ML-r²SCAN predicts that a SrSc9Nb2Tl3O21(102) slab (Pc) has a VBM depth below vacuum of 5.32 eV.
ML-r²SCAN gives a Si9Ge3As16(001) slab (I-42m) a VBM depth below vacuum of 5.17 eV.
ML-r²SCAN predicts that the (001) surface of Pr2Si2S7 (P-1) (remark: 4f levels left out) has a VBM depth below vacuum of 6.41 eV.
ML-r²SCAN predicts that a K6Ru3Se2S7(001) slab (I4_1/a) has a VBM depth below vacuum of 3.64 eV.
ML-r²SCAN predicts that an Y2NbO6(10-2) slab (P2_1/c) has a VBM depth below vacuum of 6.60 eV.
ML-r²SCAN+rVV10 predicts that a Ga2AlAs3(100) slab (I-4m2) has a VBM depth below vacuum of 5.38 eV.
ML-GGA-PBEsol gives a VON(010) slab (P2_1/c) a VBM depth below vacuum of 6.70 eV.
ML-r²SCAN predicts that the (130) surface of Sr7Sc2O10 (Cmcm) has a VBM depth below vacuum of 3.65 eV.
ML-r²SCAN gives the (110) facet of copper cadmium germanium sulfide (Cu2CdGeS4) (Pmn2_1) a VBM depth below vacuum of 5.04 eV.
ML-r²SCAN+U gives the (01-1) surface of Y2Lu6Zr2As2O21 (P-1) a VBM depth below vacuum of 6.41 eV.
ML-r²SCAN+rVV10 predicts that a Tl2ZrAs2S6(0001) slab (P-3) has a VBM depth below vacuum of 5.24 eV.
ML-r²SCAN gives the (100) surface of SrPtAs2O5 (Cmc21) a VBM depth below vacuum of 5.08 eV.
ML-r²SCAN+rVV10 predicts that the (0001) facet of rubidium sulphide (Rb2S) (P-3m1) has a VBM depth below vacuum of 2.43 eV.
ML-r²SCAN gives a Ga4SrS7(010) slab (Pc) a VBM depth below vacuum of 5.85 eV.
ML-r²SCAN+U gives a Sr2GaNbO6(001) slab (I4/m) a VBM depth below vacuum of 5.10 eV.
ML-r²SCAN gives the (100) surface of Ba3Ca2Ge2N6 (C2/c) a VBM depth below vacuum of 2.06 eV.
ML-r²SCAN+rVV10 gives a La3AuCoSe7(10-10) slab (P6_3) a VBM depth below vacuum of 5.30 eV.
ML-r²SCAN gives the (111) surface of CsZn3Ga3Ge2P8 (Cm) a VBM depth below vacuum of 4.34 eV.
ML-r²SCAN gives the (010) surface of CaSbO2At (Cmcm) a VBM depth below vacuum of 6.00 eV.
ML-r²SCAN+U gives the (110) surface of NaMnGe2O6 (C2/c) a VBM depth below vacuum of 6.28 eV.
ML-r²SCAN gives a BiCu6Ta7O22(100) slab (Pn-3m) a VBM depth below vacuum of 5.07 eV.
ML-r²SCAN+rVV10 predicts that a GaAlS3(011) slab (Pnma) has a VBM depth below vacuum of 6.65 eV.
ML-r²SCAN+rVV10 gives a CaGa2GeAs4(111) slab (I-42m) a VBM depth below vacuum of 4.61 eV.
ML-r²SCAN+rVV10 predicts that the (112) facet of silver thiogallate (AgGaS2) (P-4m2) has a VBM depth below vacuum of 6.06 eV.
ML-r²SCAN+rVV10 gives a BaGeO2(010) slab (P-1) a VBM depth below vacuum of 3.33 eV.
ML-r²SCAN+U gives a Na2MnF4(110) slab (P4_122) a VBM depth below vacuum of 4.88 eV.
ML-r²SCAN+U predicts that the (10-10) facet of yttrium orthoferrite (YFeO3) (R-3c) has a VBM depth below vacuum of 5.44 eV.
ML-r²SCAN predicts that the (001) surface of NaBaCaNbO5 (P4/nmm) has a VBM depth below vacuum of 3.92 eV.
ML-r²SCAN+rVV10 predicts that a ThGa4C4(130) slab (I4/m) has a VBM depth below vacuum of 4.12 eV.
ML-r²SCAN predicts that a Cu4MgSi2S7(001) slab (Cc) has a VBM depth below vacuum of 5.06 eV.
ML-r²SCAN+rVV10 gives the (100) facet of lanthanum oxide hydroxide (LaO(OH)) (P2_1) a VBM depth below vacuum of 5.04 eV.
ML-r²SCAN predicts that the (11-20) surface of Ba3Nb2CdB4O14 (R-3) has a VBM depth below vacuum of 2.66 eV.